Machine-learning estimates, not calculations

1. CdTe(110)/ThSe2(100) interface: estimated r2SCAN+rVV10 ideal work of separation 0.31 J/m^2
2. Fe(110)/MgSiAs2(101) interface: estimated r2SCAN+rVV10 (remark: this method failed a lab check: work of separation) ideal work of separation 2.4 J/m^2
3. Pd7Se4(100)/Ti2O3(01-12) interface: estimated r2SCAN+rVV10 ideal work of separation 1.88 J/m^2
4. Cu3Au(111) on VN(110) (rock salt structure): estimated r2SCAN+rVV10 (remark: this method has passed no lab check, and failed one on pairs that react) ideal work of separation 2.7 J/m^2